Machine-learned estimates follow: all values approximate what the named method would give, and none is a calculation or measurement. Some random noise has been added.

For H on O's site next to Mo on Sr's site in tetragonal SrTiO3 (I4/mcm), the binding energy (positive if they attract) (between neutral defects) expected from estimated HSE06 hybrid DFT is 1.7 eV.
Density functional theory with estimated HSE06 hybrid DFT puts the binding energy of the complex (positive if bound) for neutral pair from neutral constituents for a defect pair of the Mg vacancy and Ba substituting for Mg (V_Mg–Ba_Mg) in magnesium monoxide (Fm-3m, no. 225) at 0.7 eV.
The predicted association energy for neutral pair from neutral constituents (positive = bound) for a Co interstitial neighboring a vanadium interstitial in CuAu-type In₀.₅Ga₀.₅As (compositionally ordered alloy), using estimated HSE06 hybrid DFT, is about 1.8 eV.
Within the estimated r2SCAN meta-GGA approximation, the minimum segregation energy (interface minus semiconductor interior, at the most favourable site) for F at an interstitial site at the interface of Mo (bcc) on SiGe(001) (remark: an idealized interface) takes the value -1.17 eV.
[estimated r2SCAN meta-GGA] The dopant segregation energy for an interface between ScGe and Si(110) containing substitutional Ge (remark: an idealized interface) is -0.1 eV.
At the estimated r2SCAN meta-GGA level, the segregation energy (minimum dopant energy over interface sites minus its energy within the semiconductor) for one C atom in an interstitial position at the plane of contact between Ti$_3$Pt$_5$ (relaxed from COD 1522192) and Si(111) (remark: an idealized interface) is about -1.9 eV.
The estimated HSE06 hybrid DFT functional places the binding energy of the complex (isolated defects minus complex) for neutral pair from neutral constituents for Ba on Si's site next to Br on Ge's site in zinc-blende SiGe (F-43m, an ordered alloy) at about 3.5 eV.
Property: stepwise interstitial binding energy; system: the vacancy-dopant cluster Si4V in germanium (Ge) after capturing C at an interstitial site (remark: all defects neutral); estimated HSE06 hybrid DFT value: 5.30 eV.
For reference, the estimated r2SCAN meta-GGA film-substrate work of separation (including relaxation, with the impurity remaining on the surface where it is more stable) for the Cr(110)/VN(110) (rock salt type) interface with O at a dose of 9.8e14 cm^-2 (remark: not checked against measurements) is 1.64 J m-2.
For the E_bind for neutral defects (> 0 is attractive) for Pd_Si–S_i in Si, the estimated HSE06 hybrid DFT value is 1.5 eV.
The entry for Ti$_5$Si$_3$(10-10) (Mn5Si3 type) coated with V(110), with a sheet density of 1.1e15 Si atoms per cm² at the boundary (remark: this method has passed no lab check, and failed one on pairs that react) records the estimated r2SCAN+rVV10 relaxed work of adhesion as 3.2 J m-2.
For the Mo(110)/C-ended W$_2$C(110) (ζ-Fe2N type) interface with 3.8e14 H atoms per square centimetre (remark: this method has passed no lab check, and failed one on pairs that react), we find the estimated r2SCAN+rVV10 film-substrate work of separation (including relaxation, with the impurity remaining on the surface where it is more stable) to be 3.9 J m-2.
